Within ML-r2SCAN+rVV10, monoclinic GaAgSn2Se6 in Cm, no. 8 (temperature: 300) is found to have a mean κ_lat at 300 K with no phonon–isotope scattering (r2SCAN phonon BTE) of 0.92 W/(m K).